Estimated by a model fitted to DFT

compound & theory & remark & work of separation per unit area [J m⁻²] \\
\hline
calcium(111) [Fm-3m] deposited on Zr3AlN(001) [Cmcm] & ML-r2SCAN+rVV10 & - & 1.68 \\
HfRu(100) [Pm-3m] deposited on Mo3Al2C(100) [P4132] & ML-r2SCAN+rVV10 & - & 4.85 \\
cesium chloride (110) [Pm-3m] deposited on SrNiF6(10-10) [R-3m] & ML-r2SCAN+rVV10 & - & 0.37 \\
indium monotelluride (100) [Fm-3m] deposited on Cu2HgSiTe4(110) [I-42m] & ML-r2SCAN+rVV10 & this method failed a lab check: work of separation & 0.45 \\
ditungsten boride (001) [I4/mcm] deposited on SRO(010) [Pnma] & ML-r2SCAN+rVV10 & - & 6.03 \\
tantalum dioxide (110) [P42/mnm] deposited on bismuth oxide (010) [P21/c] & ML-r2SCAN+rVV10 & this method failed a lab check: work of separation & 1.49 \\
R-3m As(0001) on Fm-3m NaF(100) & ML-r2SCAN+rVV10 & this method failed a lab check: work of separation & 0.24 \\
Cu3Al(100) [Pmmn] deposited on Ti2AlC(0001) [P63/mmc] & ML-r2SCAN+rVV10 & - & 4.13 \\
YPd3(100) [Pm-3m] deposited on InGaP2(100) [P-4m2] [zincblende (110)] & ML-r2SCAN+rVV10 & this method failed a lab check: work of separation & 2.56 \\
trimolybdenum silicide (111) [Pm-3n] deposited on zirconium monogermanide (001) [Pnma] & ML-r2SCAN+rVV10 & - & 3.52 \\
Sc3InN(100) [Pm-3m] deposited on iron monosilicide (100) [P213] & ML-r2SCAN+rVV10 & this method failed a lab check: work of separation & 4.25 \\
Hf3AlN(010) [Cmcm] deposited on palladium silicide (0001) [P-62m] & ML-r2SCAN+rVV10 & - & 4.33 \\
tantalum dioxide (101) [P42/mnm] deposited on molybdenum dioxide (010) [P21/c] & ML-r2SCAN+rVV10 & - & 2.28 \\
SrNbO3(010) [Pnma] deposited on BST50(110) [I4mm] [perovskite (100)] & ML-r2SCAN+rVV10 & this method failed a lab check: work of separation & 3.35 \\
Cmcm HfGe2(010) on Pnma PtGe(001) & ML-r2SCAN+rVV10 & - & 2.45 \\
ThNi2(10-11) [P6/mmm] deposited on potassium zinc fluoride (100) [Pm-3m] & ML-r2SCAN+rVV10 & this method failed a lab check: work of separation & 2.06 \\